# A fitted model's guesses for real and hypothetical materials (not simulated directly)

monolayer h-BN/Cd(0001) interface | ML-r2SCAN+rVV10 | unrelaxed work of separation W_sep: 0.32 J/m2
monolayer GeSe/IrTe₂ interface | ML-r2SCAN+rVV10 | unrelaxed work of separation W_sep: 0.40 J/m2
monolayer MoSi₂N₄/TaC(100) interface | ML-r2SCAN+rVV10 | unrelaxed work of separation W_sep: 0.48 J/m2
monolayer PtSe2 on HfTe2 | ML-r2SCAN+rVV10 | unrelaxed work of separation W_sep: 0.25 J/m2
monolayer PbI2 on Td-WTe2 | ML-r2SCAN+rVV10 | unrelaxed work of separation W_sep: 0.19 J/m2
monolayer ZrS₂/Ir(100) interface | ML-r2SCAN+rVV10 | unrelaxed work of separation W_sep: 2.34 J/m2
monolayer GaS/Y(0001) interface | ML-r2SCAN+rVV10 | unrelaxed work of separation W_sep: 5.50 J/m2
monolayer SnSe₂/Hf(0001) interface | ML-r2SCAN+rVV10 | unrelaxed work of separation W_sep: 6.79 J/m2
monolayer phosphorene/Pt(111) interface | ML-r2SCAN+rVV10 | unrelaxed work of separation W_sep: 2.96 J/m2
monolayer MoSi2N4 on IrTe2 | ML-r2SCAN+rVV10 | unrelaxed work of separation W_sep: 0.29 J/m2
monolayer h-BN/NiSi₂(110) interface | ML-r2SCAN+rVV10 | unrelaxed work of separation W_sep: 0.32 J/m2
monolayer WSi2N4 on Td-WTe2 | ML-r2SCAN+rVV10 | unrelaxed work of separation W_sep: 0.27 J/m2
monolayer InSe/ZrC(100) interface | ML-r2SCAN+rVV10 | unrelaxed work of separation W_sep: 0.48 J/m2
monolayer InSe/Tl(101̄0) interface | ML-r2SCAN+rVV10 | unrelaxed work of separation W_sep: 0.36 J/m2
monolayer α-In2Se3 (tetrahedral In down) on NbS2 | ML-r2SCAN+rVV10 | unrelaxed work of separation W_sep: 0.26 J/m2
monolayer HfS₂/Ni(110) interface | ML-r2SCAN+rVV10 | unrelaxed work of separation W_sep: 1.80 J/m2
monolayer antimonene/NiSi₂(111) interface | ML-r2SCAN+rVV10 | unrelaxed work of separation W_sep: 0.79 J/m2
monolayer WSSe (Se side down)/Al(100) interface | ML-r2SCAN+rVV10 | unrelaxed work of separation W_sep: 0.37 J/m2
monolayer Bi2Te3 on Mo(100) | ML-r2SCAN+rVV10 | unrelaxed work of separation W_sep: 3.90 J/m2
monolayer arsenene/Au(110) interface | ML-r2SCAN+rVV10 | unrelaxed work of separation W_sep: 1.00 J/m2
monolayer WSe2 on Ag(111) | ML-r2SCAN+rVV10 | unrelaxed work of separation W_sep: 0.64 J/m2
monolayer PtTe2 on Rh(100) | ML-r2SCAN+rVV10 | unrelaxed work of separation W_sep: 2.18 J/m2
monolayer HfS₂/Hf(101̄0) interface | ML-r2SCAN+rVV10 | unrelaxed work of separation W_sep: 2.74 J/m2
monolayer PtS₂/Ir(110) interface | ML-r2SCAN+rVV10 | unrelaxed work of separation W_sep: 2.30 J/m2
monolayer PdSe₂/Ru(0001) interface | ML-r2SCAN+rVV10 | unrelaxed work of separation W_sep: 3.44 J/m2
monolayer GaSe on Au(100) | ML-r2SCAN+rVV10 | unrelaxed work of separation W_sep: 0.55 J/m2
monolayer GeS on Pt(100) | ML-r2SCAN+rVV10 | unrelaxed work of separation W_sep: 3.13 J/m2
monolayer PtTe₂/VTe₂ interface | ML-r2SCAN+rVV10 | unrelaxed work of separation W_sep: 0.30 J/m2
monolayer InSe on Re(0001) | ML-r2SCAN+rVV10 | unrelaxed work of separation W_sep: 2.33 J/m2
monolayer MoTe₂/Au(111) interface | ML-r2SCAN+rVV10 | unrelaxed work of separation W_sep: 0.77 J/m2
monolayer PbI2 on ZrSiSe | ML-r2SCAN+rVV10 | unrelaxed work of separation W_sep: 0.21 J/m2
monolayer MoSe₂/Bi(0001) interface | ML-r2SCAN+rVV10 | unrelaxed work of separation W_sep: 0.29 J/m2